single-layer arsenene/cadmium(0001) | ML-r²SCAN+rVV10 with HSE06 band edges (remark: this method failed a lab check) | n-SBH 0.49 eV
cubic W (tungsten) [Pm-3n], copper dissolved at low concentration | ML-r²SCAN | enthalpy of solution from the pure element 1.23 eV
zirconia/crystalline Nb3HfN4 interface, with 2 O/nm² at the interface | ML-r²SCAN (remark: a learned potential made the glass; this method failed a lab check) | effective work function (EWF) 4.12 eV
triclinic VTaBaAsPO11 [P-1] | ML-r²SCAN | ΔHf -2.54 eV/atom
Hf0.6Sn0.4O1.6S0.4/4H-SiC insulator-semiconductor interface | ML-r²SCAN with hybrid band edges (remark: a learned potential made the glass; this method failed a lab check) | electron injection barrier -0.35 eV
orthorhombic Os2Hg3O7 [Cmc2_1], O vacancy migration, path: the easiest | ML-r²SCAN on a learned potential's paths | activation energy for migration 1.10 eV
KTa7Br4O16 [C2], at 300 K | ML-r²SCAN+rVV10 | lattice contribution to thermal conductivity in the isotopically pure limit 2.36 W m⁻¹ K⁻¹
tetragonal copper dialuminide (211)/orthorhombic magnesium heptaboride (001) interface | ML-r²SCAN+rVV10 with HSE06 band edges (remark: this method failed a lab check) | n-SBH 0.75 eV
amorphous tin-silicon-antimony-tellurium (10 at.% Sn, 4 at.% Si, 24 at.% Sb and 62 at.% Te) | ML-HSE (remark: a learned potential made the glass) | estimated Eg excluding tail states 1.25 eV
monoclinic Si13H9AgN4O3 [Cc] | ML-r²SCAN+rVV10 | shear modulus G 14.3 GPa
amorphous Si21.3Al7.6Mg7.2Zr4O41.3N18.6 | ML-r²SCAN+rVV10 (remark: a learned potential made the glass) | ΔE_form -2.45 eV/atom
monoclinic FeBe15O16 [Cm] | ML-r²SCAN | ΔHf -2.82 eV/atom
CrVFeO7 [P-1] | ML-HSE | ΔHf -1.90 eV/atom
orthorhombic SnCaSr2Na2O6(011) [Fddd] | ML-r²SCAN | specific surface energy 0.85 J/m²
amorphous Nb19.6Bi12.5O67.8 | ML-r²SCAN+rVV10 (remark: a learned potential made the glass) | ΔE_form -2.40 eV/atom
La0.9Tm0.1O1.09N0.27/4H-SiC insulator-semiconductor interface | ML-r²SCAN with hybrid band edges (remark: a learned potential made the glass; this method failed a lab check; 4f levels left out) | electron injection barrier -0.24 eV